Surrogate-model predictions

## Pm-3m RbGeI3(100) on Fm-3m BaTe(100)
surrogate r²SCAN+rVV10 results
interface separation energy: 0.33 J m⁻²